Machine-learning estimates, not calculations

ML-predicted HSE06 predicts that Na at an interstitial site and the O interstitial side by side in monoclinic ZrO2 (P21/c) has a binding energy with pair and constituents neutral of 2.73 eV.

ML-HSE06 predicts that P substituting for B adjacent to P on the B sublattice in bulk hexagonal BN has a binding energy of the complex formed via P_B(0) + P_B(0) → P_B–P_B(0) of 0.96 eV.

ML-predicted HSE06 predicts that a nearest-neighbor pair of Ca replacing a Ga atom and Al replacing a Ga atom in crystalline InGaZnO4, with Ga and Zn ordered in rows has a binding energy for E_F pinned at the valence band's top of 0.09 eV.

ML-estimated HSE06 predicts that C on Si's site next to Se on O's site in alpha-quartz SiO2 (P3221) has a binding energy of the 0 complex of 1.14 eV.

ML-HSE06 gives a complex of substitutional Sr on the Sn site and the Cr interstitial at nearest-neighbour separation in litharge-type SnO a binding energy with the Fermi level at mid-gap of 0.18 eV.

ML-predicted HSE06 gives In on Zn's site next to interstitial O in wurtzite ZnO a binding energy (positive if they attract) (between neutral defects) of 0.01 eV.

estimated HSE06 gives the Cl_O-Ge_Al pair in rhombohedral LaAlO3 (R-3c) a charge-conserving binding energy for Cl_O(+1) + Ge_Al(+1) → Cl_O–Ge_Al(+2) of -0.12 eV.

ML-predicted HSE06 predicts that a nearest-neighbor pair of a zirconium vacancy and a lanthanum atom occupying a zirconium site in zircon, ZrSiO4 has an energy gain upon La_Zr(0) + v_Zr(+1) → La_Zr–v_Zr(+1) of 1.01 eV.

surrogate HSE06 predicts that the Be_i-Fe_i complex in diamond-cubic Ge (Fd-3m) has a binding energy evaluated at the conduction band's bottom of 0.66 eV.

estimated HSE06 gives the O_F substitutional defect and Li substituting for Ca on neighbouring sites in CaF2 (Fm-3m) an energy gain upon Li_Ca(-1) + O_F(+1) → Li_Ca–O_F(0) of 1.24 eV.

ML-HSE06 predicts that arsenic in place of one silicon atom paired with cadmium at a silicon site in diamond cubic Si (Fd-3m) has a charge-neutral pair binding energy of 1.72 eV.

ML-estimated HSE06 predicts that a complex of substitutional Cl on the S sublattice and Hf substituting for W in bulk 2H-WS2 has an equilibrium binding energy at the conduction band's bottom of 1.1 eV.

ML-HSE06 predicts that a nearest-neighbor pair of oxygen replacing a silicon atom and germanium at a silicon site in 3C-SiC (F-43m) has an equilibrium binding energy at mid-gap of 0.13 eV.

ML-estimated HSE06 gives substitutional Nb on the Sc sublattice paired with Si at a Sc site in cubic Sc2O3 (Ia-3) a fixed-charge binding energy for Nb_Sc(0) + Si_Sc(+1) → Nb_Sc–Si_Sc(+1) of 0.26 eV.

surrogate HSE06 predicts that Al on Hf's site next to Sr on Hf's site in monoclinic HfO2 has a reaction energy gain for Al_Hf(-1) + Sr_Hf(0) → Al_Hf–Sr_Hf(-1) of 1.77 eV.

surrogate HSE06 predicts that the Ge_Mo-Sr_Mo complex in bulk 2H-MoS2 has a binding energy associated with Ge_Mo(-1) + Sr_Mo(-1) → Ge_Mo–Sr_Mo(-2) of 0.57 eV.